# Learned estimates of DFT results for known or invented materials

ML-r2SCAN+rVV10 with HSE06 band edges predicts that 1L-SnS contacted by Mo(110) (remark: this method failed a lab check) has an electron injection barrier of 0.88 eV.
ML-r2SCAN+rVV10 with HSE06 band edges gives monolayer ZrS2 on NbSe2 (remark: this method failed a lab check) an electron injection barrier of 0.69 eV.
ML-r2SCAN+rVV10 with HSE06 band edges gives 1L-PtTe₂ contacted by Pt(110) (remark: this method failed a lab check) an electron injection barrier of 1.02 eV.
ML-r2SCAN+rVV10 with HSE06 band edges predicts that 1L-PtSe₂ contacted by NiTe₂ (remark: this method failed a lab check) has an electron injection barrier of 0.68 eV.